Surrogate-model predictions

We ran ML-predicted r2SCAN+rVV10 on rhombohedral Pt2Te3(0001) covered by cementite-type Cr3C(001) and found that its ideal work of separation (W_sep) is 2.32 J m-2.

We ran ML-predicted r2SCAN+rVV10 on hexagonal NiAs(10-10) covered by α-V2C(010) and found that its ideal work of separation (W_sep) is 2.84 J m-2.

When rhombohedral Ti2O3(11-20) covered by tetragonal CoSn2(101) is calculated with ML-predicted r2SCAN+rVV10, the ideal work of separation (W_sep) is 1.02 J m-2.

We ran ML-predicted r2SCAN+rVV10 on tetragonal TaP(101) covered by rock-salt ErAs(100) and found that its ideal work of separation (W_sep) is 1.74 J m-2.

We ran ML-predicted r2SCAN+rVV10 on rhombohedral PrAlO3(10-14) covered by brownmillerite-type Ca2Al2O5(010) and found that its ideal work of separation (W_sep) is 2.69 J m-2.

We ran ML-predicted r2SCAN+rVV10 on α-ThSiO4(100) covered by hexagonal Ru(10-11) (remark: this method failed a lab check: work of separation) and found that its ideal work of separation (W_sep) is 1.33 J m-2.

When trigonal GeO2(01-11) covered by hexagonal Nb3Se4(10-10) is calculated with ML-predicted r2SCAN+rVV10 (remark: this method failed a lab check: work of separation), the ideal work of separation (W_sep) is 1.85 J m-2.

When tetragonal Ti5Si4(001) covered by tetragonal CuAu(101) is calculated with ML-predicted r2SCAN+rVV10, the ideal work of separation (W_sep) is 3.08 J m-2.

We ran ML-predicted r2SCAN+rVV10 on Fm-3m Ir(111) on P63mc BeO(0001)A (remark: this method failed a lab check: work of separation) and found that its ideal work of separation (W_sep) is 1.91 J m-2.

We ran ML-predicted r2SCAN+rVV10 on tetragonal Ta4N5(001) covered by tetragonal W5Si3(100) and found that its ideal work of separation (W_sep) is 2.39 J m-2.

When monoclinic SrGa4O7(100) covered by AuCu3-type TmIn3(111) is calculated with ML-predicted r2SCAN+rVV10 (remark: this method failed a lab check: work of separation), the ideal work of separation (W_sep) is 1.96 J m-2.

When tetragonal NdOBr(001) covered by cubic LaMg(111) is calculated with ML-predicted r2SCAN+rVV10 (remark: this method failed a lab check: work of separation), the ideal work of separation (W_sep) is 0.53 J m-2.

When cubic SiGe(110) covered by monoclinic BiO2(100) is calculated with ML-predicted r2SCAN+rVV10, the ideal work of separation (W_sep) is 1.86 J m-2.

When Fm-3m Au(110) on Im-3m Na(110) is calculated with ML-predicted r2SCAN+rVV10, the ideal work of separation (W_sep) is 1.86 J m-2.

We ran ML-predicted r2SCAN+rVV10 on I-43m Pd16S7(110) on Fm-3m Pb(110) and found that its ideal work of separation (W_sep) is 2.21 J m-2.

When tetragonal CdSnP2(110) covered by tetragonal TaP(001) is calculated with ML-predicted r2SCAN+rVV10 (remark: this method failed a lab check: work of separation), the ideal work of separation (W_sep) is 3.26 J m-2.